Estimated by a model fitted to DFT

{"formula": "Mo-terminated SrMoO3(001) (cubic perovskite structure) covered by RuAl(110)", "xc": "ML-estimated r2SCAN+rVV10", "remark": "this method has passed no lab check, and failed one on pairs that react", "ideal work of separation [J/m2]": 2.57}
{"formula": "YGe(001) with a Ta3AlC2(0001) overlayer", "xc": "ML-estimated r2SCAN+rVV10", "ideal work of separation [J/m2]": 2.97}
{"formula": "Mo2N(101) with a TaN(11-20) [P-62m] overlayer", "xc": "ML-estimated r2SCAN+rVV10", "ideal work of separation [J/m2]": 3.71}
{"formula": "NaTaO3(010) (orthorhombic perovskite structure) covered by AgMg(110)", "xc": "ML-estimated r2SCAN+rVV10", "remark": "this method failed a lab check: a work of adhesion's change between two substrates", "ideal work of separation [J/m2]": 0.73}
{"formula": "CaS(100) with an ErSb(100) overlayer", "xc": "ML-estimated r2SCAN+rVV10", "remark": "this method failed a lab check: work of separation", "ideal work of separation [J/m2]": 0.51}
{"formula": "Mo(110) with a Sc5Si3(0001) overlayer", "xc": "ML-estimated r2SCAN+rVV10", "ideal work of separation [J/m2]": 3.95}
{"formula": "Ho2O2Se(0001) with a Pd2Si(0001) overlayer", "xc": "ML-estimated r2SCAN+rVV10", "remark": "this method failed a lab check: work of separation", "ideal work of separation [J/m2]": 1.5}
{"formula": "MgWO4(010) with a TiAl(101) overlayer", "xc": "ML-estimated r2SCAN+rVV10", "remark": "this method failed a lab check: work of separation", "ideal work of separation [J/m2]": 1.49}